orthorhombic B7 Mg1 (Imma); ML-r2SCAN; high-frequency relative permittivity 8.8